Estimated by a model fitted to DFT

The As_Si-Pd_C pair in 4H-SiC was studied in estimated HSE06, where its binding energy with the Fermi level at the valence band's top equals -0.52 eV.
The nearest-neighbour configuration of Te substituting for O and a single Mg atom replacing Hf in monoclinic HfO2 was studied in estimated HSE06, where its pair binding energy (Mg_Hf(0) + Te_O(+4) → Mg_Hf–Te_O(+4)) equals 4.47 eV.
One K atom in place of a host Hf atom in the first coordination shell of an extra H atom between lattice sites in HfSiO4 (I41/amd) was studied in surrogate HSE06, where its association energy for K_Hf(-3) + H_i(-1) → K_Hf–H_i(-4) equals -0.66 eV.
Within estimated HSE06, the Ca_Al-Sn_Al pair in alpha-Al2O3 (remark: shallow levels aren't counted) is found to have a +1/0 charge-state transition energy above the VBM of 0.66 eV.
Within ML-HSE06, a complex of bromine replacing a carbon atom and sulfur substituting for carbon in diamond is found to have a binding energy (positive if they attract) (Br_C(-1) + S_C(-1) → Br_C–S_C(-2)) of 3.25 eV.
A B_Si substitution next to a C_i interstitial in α-quartz SiO2 was studied in ML-predicted HSE06 (remark: shallow levels aren't counted), where its transition level for 0/-1 relative to the VBM equals 5.36 eV.
Within ML-HSE06, a nearest-neighbor pair of substitutional tungsten on the lanthanum sublattice and calcium replacing a lanthanum atom in rhombohedral perovskite LaAlO3 is found to have a binding energy of the pair in charge state 0 of 0.2 eV.
Within ML-predicted HSE06, a complex of S substituting for O and a F_i interstitial in cubic In2O3 is found to have a binding energy (Fermi level at mid-gap) of 1.32 eV.
Within ML-estimated HSE06, Fe on Zr's site next to interstitial Na in m-ZrO2 is found to have an energy gain upon Fe_Zr(+1) + Na_i(+1) + h⁺ → Fe_Zr–Na_i(+3) of 0.01 eV.
Within estimated HSE06, the +2 state of Ge in interstitial configuration in BeO (wurtzite) is found to have an energy barrier for diffusion (excluding formation) of 1.73 eV.
H in interstitial configuration in the -1 charge state in bulk 2H-MoS2 was studied in ML-estimated r2SCAN, where its long-range migration barrier equals 0.67 eV.
S on the O sublattice and one Fe atom in place of a host Ti atom side by side in tetragonal SrTiO3 (I4/mcm) was studied in ML-predicted HSE06, where its binding energy (positive if they attract) (between neutral defects) equals 0.48 eV.
A complex of Ge at a site normally held by B and Ca occupying one B site at nearest-neighbour separation in h-BN (P63/mmc) was studied in ML-predicted HSE06 (remark: shallow levels aren't counted), where its transition level above valence band (+2/+1) equals 0.56 eV.
Vacancy-mediated Be diffusion in TiN (Fm-3m) (rock-salt, on Ti's site, paired with a vacancy of Ti) was studied in surrogate r2SCAN, where its migration energy equals 3 eV.
A single C atom replacing S and the Na-on-W substitution side by side in bulk 2H-WS2 was studied in ML-HSE06, where its complex binding energy for total charge 0 equals 1.62 eV.
N(Si) diffusing via V(Si) in TiSi2 (Fddd) (C54) was studied in ML-estimated r2SCAN, where its long-range migration barrier equals 1.17 eV.
Ca on the Hf sublattice and an extra Be atom between lattice sites side by side in HfZrO4 (Pc) (an ordered alloy) was studied in surrogate HSE06, where its binding energy (positive if they attract) (Ca_Hf(-2) + Be_i(-2) → Ca_Hf–Be_i(-4)) equals -0.16 eV.
Within estimated DFT-HSE06, a complex of a substitutional Te atom and a vanadium interstitial in c-Si is found to have an association energy (Fermi energy at the valence band edge, positive means attraction) of -0.83 eV.
Within ML-estimated HSE06, the nearest-neighbour pair of one Sc atom in place of a host Ga atom and the Cr interstitial in wurtzite GaN (P63mc) is found to have a complex binding energy for total charge +2 of 0.36 eV.
Interstitial Cd carrying total charge +2 in GaAs (F-43m) (zinc-blende) was studied in ML-r2SCAN, where its diffusion barrier equals 0.52 eV.
The Ga monovacancy as a nearest neighbour of an interstitial Cu atom in monoclinic Ga2O3 was studied in ML-estimated HSE06, where its energy lowering upon pairing, v_Ga(0) + Cu_i(+2) → v_Ga–Cu_i(+2) equals 2.47 eV.
The interstitial In atom in the +1 charge state in rutile TiO2 was studied in ML-estimated r2SCAN, where its migration barrier equals 1.11 eV.
One Al atom in place of a host Si atom as a nearest neighbour of the Re-on-Si substitution in beta-Si3N4 (P63/m) was studied in ML-predicted HSE06 (remark: shallow levels aren't counted), where its -2/-3 charge-state transition energy above the VBM equals 5.67 eV.
Within estimated HSE06, Fe on Zn's site next to O on S's site in sphalerite (ZnS) (remark: shallow levels aren't counted) is found to have a E(+1/0) − E_VBM of 0.54 eV.